Values estimated by a neural network for possibly hypothetical materials (not calculations):

ML-DFT (r2SCAN) predicts that Ce2Sc4Cu3Ag (space group Pmma, orthorhombic) has a second-order elastic constant C12 of 49 GPa.

ML-DFT (r2SCAN) gives CoNi4Be8 (space group P2/m, monoclinic) a second-order elastic constant C12 of 113 GPa.